Compound, Space group, System, Theory, Swap energy ΔE_swap for two nearby atoms [eV]
SrNi5Sb2, Immm, "strontium–nickel anti-site defect pair, charge: 0", ML-DFT (r2SCAN), 3.21
Ca2LaRuO6, P2_1, "lanthanum–ruthenium anti-site defect pair, charge: 0", ML-DFT (r2SCAN), 3.11
Y2Cu2O5, Pna21, "Cu and Y on each other's sites, charge: 0", ML-DFT (r2SCAN), 2.06
Hf2Ga, I4/mcm, "gallium–hafnium anti-site defect pair, charge: 0", ML-DFT (r2SCAN), 2.89